Surrogate-model predictions

Calculations on diffusion of interstitial Br in rhombohedral lanthanum aluminum oxide (q=+3) with ML-estimated DFT-r2SCAN yield a migration barrier of 1.77 eV.

Calculations on Cr migration by the interstitial mechanism in SiC (F-43m) (3C, charge +3) with surrogate DFT-r2SCAN yield a migration barrier of 2.88 eV.